I4/mmm Gd2BiO2(001) on P42/mnm TiO2(100) by ML-r2SCAN+rVV10 with HSE06 band edges (remark: this method failed a lab check; 4f levels left out) -> electron barrier 0.42 eV
dimolybdenum nitride (001) (I41/amd)/gallium phosphide (110) (F-43m) Schottky contact by ML-r2SCAN+rVV10 with HSE06 band edges (remark: this method failed a lab check) -> electron barrier 1.34 eV
vanadium diboride (10-11) (P6/mmm)/HfPdSn(110) (F-43m) Schottky contact by ML-r2SCAN+rVV10 with HSE06 band edges (remark: this method failed a lab check) -> electron barrier 0.14 eV
tungsten(110) (Im-3m)/strontium stannate (001) (Pnma) Schottky contact by ML-r2SCAN+rVV10 with HSE06 band edges (remark: this method failed a lab check) -> electron barrier -0.18 eV
Zr5Si3(0001) (P63/mcm)/thorium silicate (110) (I41/amd) Schottky contact by ML-r2SCAN+rVV10 with HSE06 band edges (remark: this method failed a lab check) -> electron barrier 1.54 eV
aluminum(100) (Fm-3m)/magnesium germanide (110) (Fm-3m) Schottky contact by ML-r2SCAN+rVV10 with HSE06 band edges (remark: this method failed a lab check) -> electron barrier 0.01 eV
platinum(111) (Fm-3m)/lithium sulfide (111) (Fm-3m) Schottky contact by ML-r2SCAN+rVV10 with HSE06 band edges (remark: this method failed a lab check) -> electron barrier 2.08 eV
Fd-3m HfW2(100) on Pmc21 AlGaN2(100) [wurtzite (11-20)] by ML-r2SCAN+rVV10 with HSE06 band edges (remark: this method failed a lab check) -> electron barrier 1.70 eV